Learned estimates of DFT results for possibly hypothetical materials (not simulated directly).

[ML-hybrid DFT (HSE06)] Rb2NaTlF6 (Fm-3m, cubic), (110)-oriented surface, from the bulk band edges: ionization potential = 9.47 eV
[ML-hybrid DFT (HSE06)] ZnCd2HgS4 (P-1, triclinic), (100)-oriented surface, from the bulk band edges: ionization potential = 6.53 eV
[ML-r²SCAN+U] Na4PuMo4O16 (I41/a), (231) surface, from the bulk band edges: ionization potential = 7.28 eV
[ML-hybrid DFT (HSE06)] zinc diphosphide (P43212, tetragonal), (103)-oriented surface, from the bulk band edges: ionization potential = 5.80 eV
[ML-DFT (r2SCAN)] Cs3GdMn2H12 (P21/c, monoclinic), (010)-oriented surface, from the bulk band edges: ionization potential = 2.71 eV
[ML-hybrid DFT (HSE06)] Li14Mn2S9 (P-3, trigonal), (0001)-oriented surface, from the bulk band edges: ionization potential = 4.70 eV
[ML-hybrid DFT (HSE06)] AgVP2S6 (P2/c, monoclinic), (001)-oriented surface, from the bulk band edges: ionization potential = 6.46 eV
[ML-DFT (r2SCAN)] Sr4La2AgMo4O19 (Pm, monoclinic), (11-1)-oriented surface, from the bulk band edges: ionization potential = 4.75 eV
[ML-hybrid DFT (HSE06)] Li7VN4 (P-43m), (100) surface, from the bulk band edges: ionization potential = 4.03 eV
[ML-DFT (r2SCAN)] Gd2GeO4(CO3) (P-1, triclinic), (1-10)-oriented surface, from the bulk band edges: ionization potential = 7.22 eV
[ML-DFT (r2SCAN)] M-type holmium tantalate, (130)-oriented surface, from the bulk band edges (remark: 4f levels left out): ionization potential = 7.37 eV
[ML-DFT (r2SCAN)] Na2MgSnSe4 (I-42m, tetragonal), (301)-oriented surface, from the bulk band edges: ionization potential = 5.01 eV